Formula; Symmetry; System; Functional; Remark; Result
monoclinic NaMoO2(IO3)2·K2O; P21; -; ML-r2SCAN+rVV10; -; valence-band hole effective mass 16.4 m_e
Ta3Sn on amorphous HfO2; -; -; ML-r2SCAN; "a learned potential made the glass; this method failed a lab check"; effective metal work function 4.02 eV
cubic Ca2SbBr (100); Fd-3m; -; ML-r2SCAN+rVV10; -; ionization potential (IP) 4.05 eV
orthorhombic CaLa2YTe4; Pmn21; neutral Va_Y, Y-rich; ML-r2SCAN+rVV10; -; defect formation enthalpy ΔHf 0.74 eV